ML estimates:

Task: estimate the ML-DFT (r2SCAN) result for Ba<sub>18</sub>In<sub>2</sub>Sn<sub>4</sub>Ru<sub>3</sub> (Pm).
Answer: interband contribution to ε<sub>2</sub> at 1.5 eV 17

Q: What does ML-DFT (r2SCAN) give for ZrIrB<sub>2</sub> (Pnma)?
A: The interband contribution to ε<sub>2</sub> at 1.5 eV is 24.